ML estimates for known or invented materials:

ML-r2SCAN with HSE06's shift gives glassy Ge54Ag26W20 (remark: a learned potential made the glass; this method failed a lab check) an estimated E_g (Tauc) of 1.3 eV.
ML-r2SCAN+rVV10 gives Ag2CdSnSe3O [Cm] an estimated E_g of 0.1 eV.
ML-HSE06 gives a F vacancy in YSF [P3m1, trigonal] (remark: further charges may be stable) a (0/+1) donor level above the valence band of 3.4 eV.
ML-r2SCAN+rVV10 predicts that a cubic CdSe(100)/fluorite-type HgF2(100) junction (remark: this method failed a lab check) has an ideal work of separation (W_sep) of 1.7 J/m2.
an ML model of a dielectric-dependent hybrid+SOC gives the NaSbO3/Ca0.5Pb0.5Hf0.25Ge0.75O3 interface, pseudomorphic on LaGaO3(001) (remark: this method failed a lab check) a valence band offset E_v(NaSbO3) − E_v(Ca0.5Pb0.5Hf0.25Ge0.75O3) of -1.9 eV.
ML-r²SCAN gives the (114) surface of Fe5Cu4 [I4/mmm] an E_vac − E_F of 4.7 eV.
an ML model of a dielectric-dependent hybrid+SOC gives the CaSnxTi1−xO3 (x = 0.25)/BaTiO3 interface, pseudomorphic on SrTiO3(001) (remark: this method failed a lab check) a conduction band offset E_c(BaTiO3) − E_c(CaSn0.25Ti0.75O3) of -0.4 eV.
ML-r2SCAN+rVV10 with HSE06 band edges predicts that Fm-3m LaMg3(111) on Pnma Ca2GeO4(010) (remark: this method failed a lab check) has an n-type Schottky barrier of 0.4 eV.